Predictions of a model fitted to DFT for real and hypothetical materials.

bilayer VRhTe4 / ML-r2SCAN+rVV10 (remark: this method failed a lab check) / ideal work of separation: 0.417 J m⁻²
lead titanate–lanthanum aluminate heterointerface grown on LSAT(001) / an ML model of a dielectric-dependent hybrid with spin–orbit coupling (remark: this method failed a lab check) / valence band discontinuity ΔEv (positive if higher in the first layer): 1.29 eV
NiMgSnF6 (space group P21, monoclinic) / ML-r²SCAN / effective hole mass: 3.3 m₀
RbCuFeF6 (space group P-1) / ML-r2SCAN+U / heat of formation: -2.53 eV per atom